Surrogate-model predictions

When P4/mmm TiAl(001) on Imma NiFe2O4(100) [spinel (110)] is calculated with estimated r2SCAN+rVV10 (remark: this method failed a lab check: work of separation), the work of separation per unit area is 3.88 J/m².
When triclinic CaGe₂O₅ (010) covered by cubic Yb (100) is calculated with estimated r2SCAN+rVV10 (remark: this method failed a lab check: work of separation), the work of separation per unit area is 1.14 J/m².